Estimated by a model fitted to DFT

Compound  Space group  System  Method  Result
cubic gallium phosphide  -  lithium-lithium pair (Li_Ga–Liᵢ)  estimated HSE06  binding energy (positive if they attract) (between neutral defects) 2.91 eV
cadmium telluride (CdTe)  F4̄3m, cubic  diffusion of the S_Te-V_Te complex, zinc-blende, neutral charge state  estimated r2SCAN  migration barrier 1.59 eV
4H-silicon carbide  -  pair made of a substitutional platinum impurity at the carbon site and a substitutional vanadium impurity at the silicon site  ML-HSE06  binding energy (positive if they attract) (Fermi level at the valence band's top) 0.46 eV
theta-alumina  C2/m, monoclinic  pair made of a substitutional tungsten impurity at the aluminum site and an interstitial vanadium atom  ML-predicted HSE06  binding energy (positive if they attract) (Fermi level at the conduction band's bottom) 1.83 eV